Surrogate-model predictions

formula & symmetry & case & functional & migration barrier [eV] \\
\hline
Al2O3 & C2/m & Mo migration by the interstitial mechanism, θ-phase, charge +4 & estimated r²SCAN & 1.73 \\